# Machine-learning estimates for materials that may not exist (not first-principles results)

We ran ML-r2SCAN+rVV10 on Cu4 Ge1 Hf1 S8 [Pc] and found that its electron effective mass m* is 1.78 mₑ. When Ba vacancy migration in As6 Ba5 Sn2 [Pbam] (ion charge: 2, path: the easiest) is calculated with ML-r2SCAN+rVV10 on a learned potential's paths, the E$_{mig}$ is 0.73 eV. When GaAs0.9375P0.0625/In0.5625Al0.4375As on GaAs(001) is calculated with ML-HSE06 with spin–orbit coupling (remark: this method failed a lab check), the CBM of the second layer relative to the first layer is -0.01 eV. We ran ML-r2SCAN on F1 Lu7 Nb8 Ni1 O31 (001) [Pm] and found that its surface formation energy is 1.07 J m-2. When an isolated W solute atom in Hf [P6$_3$/mmc] is calculated with ML-r2SCAN, the heat of solution ΔH$_{sol}$ from the pure element is 1.38 eV. When Vac$_\text{N}$ in wurtzite-derived Zn$_3$MoN$_4$ is calculated with ML-HSE06 (remark: further charges may be stable), the (-/0) charge transition level above the VBM is 2.61 eV. We ran ML-r2SCAN on Ca1 Li2 Pd2 Rh2 [Pmm2] and found that its plasma frequency is 4.32 eV. When As1 O5 Sb1 [C2/c] is calculated with ML-r2SCAN, the electron effective mass m* is 0.41 mₑ. When an Ag$_2$O(110) (Pn$\bar{3}$m)/AgAlS$_2$(110) (I$\bar{4}$2d) stack is calculated with ML-r2SCAN+rVV10 with HSE06 band edges, the VBM of the film relative to the substrate is 0.47 eV. We ran ML-r2SCAN on La2 Ni1 O6 Os1 [R$\bar{3}$] and found that its electron effective mass m* is 3.1 mₑ. When RbGaAg2Sn3Bi6 [P1] is calculated with ML-r2SCAN+rVV10, the estimated band gap is 0.00 eV. We ran ML-r2SCAN on ordered LaGe$_{0.5}$Si$_{0.5}$ [Amm2] and found that its formation energy per atom is -0.85 eV atom⁻¹.